Surrogate-model predictions

{"compound": "Pnma Nb2C (100) grown on Fm-3m Pb (111)", "method": "estimated r²SCAN+rVV10", "interfacial work of separation [J/m^2]": 2.42}